Estimated by a model fitted to DFT

Within estimated hybrid DFT (HSE06), Ag on Si's site next to N on C's site in 3C-SiC (F-43m) is found to have a pair binding energy (positive means attraction) for (Ag_Si-N_C)⁺¹ from Ag_Si⁰ + N_C⁺¹ of 0.92 eV.